Neural-network predictions for materials that may not exist (not simulated directly)

We ran ML-r²SCAN+U on La2CoMnO6 in P2_1/c, #14 and found that its phonon contribution to the Helmholtz free energy (T = 1000 K) is -243 meV atom⁻¹.
When Sc2HfO5 in Cmcm is calculated with ML-r²SCAN, the phonon contribution to the Helmholtz free energy (T = 1000 K) is -201 meV atom⁻¹.
When OsS2 in P-6m2, #187 is calculated with ML-r²SCAN+rVV10, the phonon contribution to the Helmholtz free energy (T = 1000 K) is -242 meV atom⁻¹.
When CsBiO2 in C2/c is calculated with ML-r²SCAN, the phonon contribution to the Helmholtz free energy (T = 1000 K) is -411 meV atom⁻¹.
When MgSn3S4 in P4/mmm, #123 is calculated with ML-r²SCAN+rVV10, the phonon contribution to the Helmholtz free energy (T = 1000 K) is -441 meV atom⁻¹.
We ran ML-r²SCAN on Hf11Mn6Al3Co2Cu3 in P-6, #174 and found that its phonon contribution to the Helmholtz free energy (T = 1000 K) is -406 meV atom⁻¹.
When BiFe2LaO6 in R3, #146 is calculated with ML-r²SCAN+U, the phonon contribution to the Helmholtz free energy (T = 1000 K) is -266 meV atom⁻¹.
We ran ML-r²SCAN on Pd3RhAu2 in Pnma, #62 and found that its phonon contribution to the Helmholtz free energy (T = 1000 K) is -468 meV atom⁻¹.
When MoVHf2O7 in C2, #5 is calculated with ML-r²SCAN+U, the phonon contribution to the Helmholtz free energy (T = 1000 K) is -218 meV atom⁻¹.
When LaY8Zn7Fe8As16 in P21/m is calculated with ML-r²SCAN, the phonon contribution to the Helmholtz free energy (T = 1000 K) is -413 meV atom⁻¹.
We ran ML-r²SCAN on Li3P in P6_3/mmc, #194 and found that its phonon contribution to the Helmholtz free energy (T = 1000 K) is -232 meV atom⁻¹.
When Re2TeSeO13 in Pba2, #32 is calculated with ML-r²SCAN+rVV10, the phonon contribution to the Helmholtz free energy (T = 1000 K) is -213 meV atom⁻¹.
When La6Cu6O17 in P312 is calculated with ML-r²SCAN, the phonon contribution to the Helmholtz free energy (T = 1000 K) is -263 meV atom⁻¹.
We ran ML-r²SCAN+U on Nd2CoTcO6 in P21/c and found that its phonon contribution to the Helmholtz free energy (T = 1000 K) is -243 meV atom⁻¹.
When RbCaAl3Si5O16 in P-1, #2 is calculated with ML-r²SCAN+rVV10, the phonon contribution to the Helmholtz free energy (T = 1000 K) is -148 meV atom⁻¹.
We ran ML-r²SCAN+rVV10 on CuSb2Te4 in Fd-3m, #227 and found that its phonon contribution to the Helmholtz free energy (T = 1000 K) is -539 meV atom⁻¹.